Within ML-DFT-r2SCAN, the vanadium manganese carbide VMn₃C [Pm-3m] is found to have an estimated electronic band gap of 0.00 eV.

Sr5Sn6Pt3Rh [Immm] was studied in ML-DFT-r2SCAN, where its estimated electronic band gap equals 0.00 eV.